Properties predicted by machine learning for possibly hypothetical materials (not calculations):

## InBa₂AsTe₂ (Pnma)
ML-r2SCAN results
electronic contribution to the dielectric constant from r2SCAN: 7.81

## Sn2Mo3W10S30 (P-1)
ML-r2SCAN results
electronic contribution to the dielectric constant from r2SCAN: 10.6

## Sr₉Ge₃Sb₂PS₂₁ (P1̄)
ML-r²SCAN and r²SCAN+rVV10 results
ion-clamped dielectric constant: 5.54

## MoTeSe (R3m)
ML-r²SCAN and r²SCAN+rVV10 results
ion-clamped dielectric constant: 14.7

## C₁₀H₁₂ClN₃O (P1̄)
ML-r2SCAN results
electronic contribution to the dielectric constant from r2SCAN: 2.94

## SnLi₂SeS₂ (Cmc2₁)
ML-HSE06, on the structure from r²SCAN results
optical dielectric constant ε_∞ calculated with HSE06: 4.51

## CrAgGeSe₃ (Cmcm)
ML-HSE06 results
ion-clamped dielectric constant: 12.4

## AgY₄Na₃Se₆S₂ (P2/m)
ML-r2SCAN results
electronic contribution to the dielectric constant from r2SCAN: 5.81

## Al₂Ag₂SeS₃ (C2)
ML-r2SCAN results
ion-clamped dielectric constant: 5.44

## SrCPH6I3 (Pm)
ML-r2SCAN results
electronic contribution to the dielectric constant from r2SCAN: 3.29

## Ti₄Pb₆Cs₆Si₂O₂₁ (P3̄1m)
ML-r2SCAN results
electronic contribution to the dielectric constant from r2SCAN: 3.47

## PbTlF₃ (R3c)
ML-HSE06 results
ion-clamped dielectric constant: 3.33

## AlCoTeO₆ (P3̄1c)
ML-HSE06 results
ion-clamped dielectric constant: 4.47

## Tl2SrSb4O12 (R-3)
ML-r2SCAN results
ion-clamped dielectric constant: 3.78

## Cd₂Zn₂TeSe₂S (I4̄2m)
ML-HSE06 results
ion-clamped dielectric constant: 6.21

## YLiSe₂ (R3̄m)
ML-HSE06 results
ion-clamped dielectric constant: 5.80

## Ba5Ca6Be9O20 (P-43m)
ML-r2SCAN results
electronic contribution to the dielectric constant from r2SCAN: 3.31

## Fe₂ZnSeS₃ (P1)
ML-HSE06 results
ion-clamped dielectric constant: 7.12

## Y4Ge5Bi6O25 (R3)
ML-HSE06 results
ion-clamped dielectric constant: 4.10

## MoCaBa₂O₆ (I4/m)
ML-HSE06 results
ion-clamped dielectric constant: 4.23

## Ti₄CaGeC₃O₁₇ (R3m)
ML-HSE06 results
ion-clamped dielectric constant: 3.77

## Nd₃O₄F (C222)
ML-r2SCAN results
ion-clamped dielectric constant: 3.70

## RaBrCl (P4/nmm)
ML-r²SCAN and r²SCAN+rVV10 results
ion-clamped dielectric constant: 3.18

## Ni₂MgO₃ (Immm)
ML-HSE06 results
ion-clamped dielectric constant: 4.24